Predictions of a model fitted to DFT (not simulated directly).

We ran ML-r2SCAN on SrMg2 [#227] and found that its elastic constant (C11) is 50 GPa.
When Y3Pt2Si4 [#12] is calculated with ML-r2SCAN, the colour CIELAB (L*) is 73.0.
When Fm-3m Ag(111) on Fm-3m ZrC(100) is calculated with ML-r²SCAN+rVV10, the contact potential is 0.42 eV.
When Np6U6NiTeSe10 [#12] is calculated with ML-r²SCAN+rVV10, the plasmonic quality −ε1/ε2 at 633 nm is 0.00.
When TlMo2N2Cl7 [#59] is calculated with ML-HSE06, the reflectance below the gap is 0.105.
We ran ML-r²SCAN shifted to the HSE06 gap on indium metaphosphate [#165] and found that its birefringence at long wavelengths is 0.0177.
When strontium metaborate [#3] is calculated with ML-r²SCAN + spin-orbit coupling, the r2SCAN gap with the coupling is 5.89 eV.
When KRh5Se8 [#12] is calculated with ML-HSE06, the predicted least direct gap with spin-orbit coupling is 0.87 eV.
When Cs6Br5Cl [C2/m] is calculated with ML-r²SCAN+rVV10 shifted to the HSE06 gap, the efficiency of an ideal solar cell 0.5 μm thick by direct absorption is 0.0 %.
We ran ML-r²SCAN+rVV10 shifted to the HSE06 gap on PBO3 [#14] and found that its direct absorption at 589 nm is 0.0 per μm.
We ran ML-r2SCAN on ZrTa8Nb2 [#12] and found that its interband ε2 (1.5 eV) is 9.9.
We ran ML-r²SCAN+rVV10 on a Sb2Te(0001) [P-3m1]/CsO(010) [Immm] stack and found that its shortest distance across is 3.41 Å.